Surrogate-model predictions

When In(101) [I4/mmm]/BiInO<sub>3</sub>(010) [Pna2<sub>1</sub>] is calculated with ML-predicted r2SCAN+rVV10 (remark: this method failed a lab check: work of separation), the work of separation is 0.91 J/m2.

We ran ML-predicted r2SCAN+rVV10 on LuMg(110) [Pm-3m]/MgGeO<sub>3</sub>(110) [C2/c] (remark: this method failed a lab check: work of separation) and found that its work of separation is 2.02 J/m2.

When Ge<sub>3</sub>N<sub>4</sub>(10-10) [P31c]/PrOI(001) [P4/nmm] is calculated with ML-predicted r2SCAN+rVV10, the work of separation is 0.34 J/m2.

We ran ML-predicted r2SCAN+rVV10 on NbSe<sub>2</sub>(0001) [P6<sub>3</sub>/mmc]/MoP(10-11) [P-6m2] and found that its work of separation is 1.72 J/m2.

We ran ML-predicted r2SCAN+rVV10 on Fm-3m Ag(111) on C2/c Cu6Sn5(100) and found that its work of separation is 1.75 J/m2.

We ran ML-predicted r2SCAN+rVV10 on Fe(110) deposited on Nb<sub>2</sub>C(01−11) (remark: this method has passed no lab check, and failed one on pairs that react) and found that its work of separation is 4.18 J/m2.

When Fd-3m ZrW2(110) on P6/mmm YGa2(10-11) is calculated with ML-predicted r2SCAN+rVV10, the work of separation is 3.24 J/m2.

We ran ML-predicted r2SCAN+rVV10 on Pm-3n V3Si(111) on Pnma HfSi(001) and found that its work of separation is 3.92 J/m2.

We ran ML-predicted r2SCAN+rVV10 on ZnS(110) [F-43m]/SrZrO<sub>3</sub>(100) [Pm-3m] and found that its work of separation is 0.76 J/m2.

When CuZn(110) deposited on Zr-terminated ZrB<sub>2</sub>(0001) is calculated with ML-predicted r2SCAN+rVV10 (remark: this method has passed no lab check, and failed one on pairs that react), the work of separation is 3.7 J/m2.

We ran ML-predicted r2SCAN+rVV10 on R-3c Fe2O3(0001) on R-3 ZnTiO3(0001) and found that its work of separation is 1.84 J/m2.

When Os(0001) on PtSi(111) (MnP structure) is calculated with ML-predicted r2SCAN+rVV10 (remark: this method has passed no lab check, and failed one on pairs that react), the work of separation is 3.75 J/m2.

We ran ML-predicted r2SCAN+rVV10 on Pm-3m LuPd(111) on P63/mmc Hf(0001) and found that its work of separation is 3.25 J/m2.

When P63/mmc Ti2GaC(0001) on P-3m1 CaZn2P2(0001) is calculated with ML-predicted r2SCAN+rVV10 (remark: this method failed a lab check: work of separation), the work of separation is 2.9 J/m2.

We ran ML-predicted r2SCAN+rVV10 on Zn(0001) deposited on Mo-terminated Mo<sub>2</sub>B(001) (remark: this method has passed no lab check, and failed one on pairs that react) and found that its work of separation is 3.3 J/m2.

We ran ML-predicted r2SCAN+rVV10 on AlPO<sub>4</sub>(0001) [P3<sub>1</sub>21]/LiNbO<sub>2</sub>(0001) [P6<sub>3</sub>/mmc] and found that its work of separation is 2.09 J/m2.